Surrogate-model predictions

| formula | functional | remark | work of separation [J/m²] |
|---|---|---|---|
| Pd13Te3(100) [Fd-3m]/Co(100) [Fm-3m] stack | ML-r2SCAN+rVV10 | - | 3.14 |
| Pm-3m HoHg(100) on Pnma SrNbO3(010) | ML-r2SCAN+rVV10 | - | 2.71 |
| P63/mmc Tc(0001) on P21/m Pt6Si5(001) | ML-r2SCAN+rVV10 | - | 4.18 |
| Pt3Sn(111) on Zr-terminated 211 MAX-structured Zr2SnC(0001) | ML-r2SCAN+rVV10 | this method has passed no lab check, and failed one on pairs that react | 4.61 |
| YAg(110) [Pm-3m]/PtS(101) [P4_2/mmc] stack | ML-r2SCAN+rVV10 | this method failed a lab check: work of separation | 2.81 |
| P42/mnm ZnF2(100) on Fm-3m PbTe(110) | ML-r2SCAN+rVV10 | - | 0.66 |
| Y2BiO2(101) [I4/mmm]/Ta2N(10-10) [P-31m] stack | ML-r2SCAN+rVV10 | - | 2.51 |
| TlInS2(10-10) [P6_3/mmc]/MgTe(11-20) [P6_3mc] stack | ML-r2SCAN+rVV10 | - | 0.34 |
| Mo3Al2C(110) [P4_132]/SrZrO3(110) [Pm-3m] stack | ML-r2SCAN+rVV10 | this method failed a lab check: work of separation | 1.82 |
| Ta5N6(0001) [P6_3/mcm]/PdSb2(111) [Pa-3] stack | ML-r2SCAN+rVV10 | - | 2.29 |
| CuAu(110) [P4/mmm]/Th2N2Te(103) [I4/mmm] stack | ML-r2SCAN+rVV10 | this method failed a lab check: work of separation | 1.54 |
| K(110) on TiAl-ended Ti3AlN(001) (antiperovskite structure) | ML-r2SCAN+rVV10 | this method has passed no lab check, and failed one on pairs that react | 0.8 |